| crystal | theory | remark | work of separation [J/m²] |
|---|---|---|---|
| I4/mmm Ca4As2O(101) on Cmcm BaPdS2(010) | ML-r2SCAN+rVV10 | this method failed a lab check | 0.99 |
| tetragonal In(110)/monoclinic BiO₂(100), fit 3 | ML-r2SCAN+rVV10 | this method failed a lab check | 1.61 |
| Fm-3m BaTe(100) on F-43m ZrCoBi(100) | ML-r2SCAN+rVV10 | this method failed a lab check | 1.24 |
| trigonal BaSb₂O₆(10-12)/SiO₂(110) [I-42d] | ML-r2SCAN+rVV10 | this method failed a lab check | 1.99 |
| hexagonal Be(0001)/rhombohedral GeSb₂Te₄(0001) | ML-r2SCAN+rVV10 | this method failed a lab check | 0.39 |
| trigonal Co₂AlSi₂(11-20)/InSe(0001) [P6₃/mmc] | ML-r2SCAN+rVV10 | this method failed a lab check | 0.39 |
| trigonal Te(10-10)/hexagonal GaN(0001)A | ML-r2SCAN+rVV10 | this method failed a lab check | 1.38 |
| orthorhombic Ta₅B₆(010)/tetragonal TiAl₃(001) | ML-r2SCAN+rVV10 | this method failed a lab check | 4.85 |
| hexagonal Pd₂Si(11-21)/monoclinic MoO₂(10-1) | ML-r2SCAN+rVV10 | this method failed a lab check | 1.57 |
| rhombohedral LaAlO₃(11-20)/cubic K₂SiF₆(111) | ML-r2SCAN+rVV10 | this method failed a lab check | 0.42 |
| P63mc ZnO(10-10) on Fm-3m PaN(111) | ML-r2SCAN+rVV10 | this method failed a lab check | 3.31 |
| tetragonal IrO₂(110)/cubic NdSb(100) | ML-r2SCAN+rVV10 | this method failed a lab check | 2.36 |
| P4/nmm InBi(001) on P6/mmm YSi2(10-10) | ML-r2SCAN+rVV10 | this method failed a lab check | 0.66 |
| orthorhombic Ag₂SO₄(011)/monoclinic Al₂O₃(100) | ML-r2SCAN+rVV10 | this method failed a lab check | 0.79 |
| monoclinic CuAl(001)/triclinic HfZrO₄(001) [baddeleyite (001)] | ML-r2SCAN+rVV10 | this method failed a lab check | 1.54 |
| rhombohedral BaSiF₆(10-10)/hexagonal Ru₂B₃(10-12) | ML-r2SCAN+rVV10 | this method failed a lab check | 0.54 |